Surrogate-model predictions

zinc-blende SiGe, Sb_Si substitution paired with interstitial K, an ordered alloy by ML-estimated HSE06 (remark: shallow levels aren't counted) -> +2/0 ionization level above the VBM 0.94 eV
4H-SiC, Mg on the Si sublattice next to the Mn interstitial by ML-estimated HSE06 -> energy gain upon Mg_Si(-1) + Mn_i(+2) → Mg_Si–Mn_i(+1) 2.88 eV
2H-AlN, vacancy of N next to interstitial C by ML-HSE06 (remark: shallow levels aren't counted) -> ε(+1/0) above the valence band maximum 3 eV
wurtzite GaN, Be interstitial beside Y in place of one Ga atom by estimated HSE06 -> charge-neutral pair binding energy 0.37 eV
α-Al2O3, complex of La at a site normally held by Al and P at a site normally held by O at nearest-neighbour separation by ML-HSE06 (remark: shallow levels aren't counted) -> transition level below conduction band (+5/+3) 7.18 eV
monoclinic HfO2 in P21/c, Be at a Hf site paired with Si in place of one Hf atom by ML-estimated HSE06 -> stabilization energy of the pair in Be_Hf(0) + Si_Hf(0) → Be_Hf–Si_Hf(0) 1.28 eV
β-Si3N4, Mg_Si-C_i complex by ML-predicted HSE06 (remark: shallow levels aren't counted) -> thermodynamic -1/-2 level above the valence band 3.47 eV
β-Ga2O3, In_Ga-Sb_Ga complex by ML-estimated HSE06 -> binding energy of the pair in charge state 0 0.03 eV
zinc-blende InP, H_i-K_i complex by ML-HSE06 (remark: shallow levels aren't counted) -> transition level above valence band (+2/0) 0.92 eV
CaF2 in Fm-3m, B replacing a Ca atom next to O at a F site by estimated HSE06 -> charge-neutral pair binding energy 5.25 eV
bixbyite In2O3 in Ia-3, substitutional Na on the In site and P substituting for O on neighbouring sites by ML-estimated HSE06 -> binding energy, neutral complex from neutral partners 4.67 eV
zinc-blende GaAs, boron on the gallium site paired with yttrium in place of one gallium atom by ML-estimated HSE06 -> binding energy (positive if they attract) (between neutral defects) 0.18 eV
BAs, Ta interstitial in the +1 charge state, zinc-blende by ML-r2SCAN -> migration energy 2.73 eV
InGaZnO4 in P2/m, complex of Nb on the Zn site and the In vacancy, an ordered alloy by estimated HSE06 (remark: shallow levels aren't counted) -> +3/+2 ionization level above the VBM 0.16 eV
monoclinic ZrO2 in P21/c, Hf_Zr-Fe_i complex by ML-predicted HSE06 -> pair binding energy for a Fermi level at mid-gap -0.01 eV
bulk 2H-MoS2, Si in place of one S atom next to a vacancy on the S site by ML-estimated HSE06 -> energy lowering upon pairing, Si_S(0) + v_S(0) → Si_S–v_S(0) 0.72 eV
zinc-blende ZnS, N_S-V_Zn pair by ML-predicted HSE06 -> binding energy of the neutral pair 1 eV
tungstenite (WS2) in P63/mmc, Ba on W's site next to Ga on W's site by surrogate HSE06 -> binding energy (positive if they attract) (Ba_W(-1) + Ga_W(-1) → Ba_W–Ga_W(-2)) 0.83 eV
alpha-quartz SiO2 in P3221, substitutional tin on the silicon sublattice beside scandium substituting for silicon by ML-predicted HSE06 -> binding energy (positive if they attract) (Fermi level at the valence band's top) 0.39 eV
Hf0.5Zr0.5O2 in hafnia's polar orthorhombic form, with Hf and Zr in alternate (001) planes, Re at a site normally held by Zr with the C-on-O substitution as its nearest neighbour by estimated HSE06 -> binding energy (positive if they attract) (C_O(-2) + Re_Zr(-3) → C_O–Re_Zr(-5)) -0.36 eV
diamond cubic Si, complex of one Si atom in an interstitial position and interstitial H at nearest-neighbour separation by surrogate HSE06 -> binding energy (positive if they attract) (between neutral defects) 2.33 eV
GeO2, Ga_i^+1, rutile by estimated r2SCAN -> hopping barrier for long-range diffusion 0.8 eV
rock-salt MgO, P-on-Mg substitution in the first coordination shell of one S atom in place of a host O atom by ML-HSE06 -> charge-conserving binding energy for P_Mg(-2) + S_O(0) → P_Mg–S_O(-2) 1.46 eV
anatase TiO2 in I41/amd, Sn on Ti's site next to interstitial F by ML-HSE06 -> pair binding energy (Sn_Ti(0) + F_i(-1) → Sn_Ti–F_i(-1)) 0.03 eV